Compound  Space group  Theory  Result
NaGe  Cmcm  ML-r2SCAN meta-GGA  vibrational contribution to the free energy at 298 K -45 meV per atom
Tl2Pd3SnS6  P-3m1, No. 164  ML-r²SCAN+SOC  valence-band spin-splitting energy 0.00 meV
NiRh3Zn2  Imm2, No. 44  ML-r2SCAN meta-GGA  volumetric mass density 10.5 g cm⁻³
Y2Ti2C3  Cmmm  ML-r2SCAN meta-GGA  average sound velocity 4.67 km s⁻¹